Estimates only: a machine-learned model predicted what each named method would give, and no value below is a calculation or measurement. Some random noise has been added.

Density functional theory with estimated HSE06 puts the incremental interstitial binding energy for the dopant-decorated vacancy Se2V in Si after capturing one Ag atom in an interstitial position (remark: all defects neutral) at 3.21 eV.
This section concerns a complex of one vacancy and four As on adjoining lattice sites in Ge with one Co atom in an interstitial position attached, whose neutral-interstitial binding energy in estimated HSE06 is about 2.53 eV.
Turning to an overlayer of Cu(111) on LiF(110) (rock salt structure) with 12.5 atoms/nm² of F at the buried interface (remark: not checked against measurements), the estimated r2SCAN separation energy per unit area (after relaxation, impurity kept on the side that minimizes the energy) amounts to about 0.57 J/m2.
As for the 1NN complex of the Li_Si substitutional defect with the Mn_i defect in SiGe, ordered as zinc blende (the real alloy is random), the neutral binding energy (referenced to the two isolated neutral defects, positive if pairing is favoured) with estimated HSE06 comes out at 2.5 eV.
The estimated r2SCAN result for the segregation energy (energy change on moving the dopant from inside the semiconductor to its most stable interface site) of the Eu/Si(001) heterointerface hosting a substitutional N atom (remark: an idealized interface) is about -3.5 eV.
For reference, the estimated HSE06 pair binding strength (energy by which the neutral pair lies below its separate neutral constituents) for one F atom in an interstitial position adjacent to Cl occupying one O site in ZrO2 (P21/c) is about 3.3 eV.
